Estimates, from a fitted model

# ML-estimated bandgap [electronvolts]
Gd2Ti1.2Sn0.8O7, 3.9
Ga5P2S9Cl3, 3.1
Ca2ZnSbN, 1.0
CsPbBr2.61Cl0.39, 2.4
Y2W4O15, 4.0
Nd2Ba0.8Cu0.2O4, 2.8
RbLaSnS4, 2.8
Rb2Pd3S4, 1.7
Lu2ZnP2SeS8, 2.7
Ba3P3Cl0.4F0.6O10, 7.2
BiAs0.3P2.7Pb3O12, 3.7
LiGeRhS4 (space group #74), 1.5
Ti0.25Si0.75O2, 4.7
Ni0.98Zn0.02O, 3.8
YBi2HO4 (space group #123), 2.3
Co2S3O8, 4.0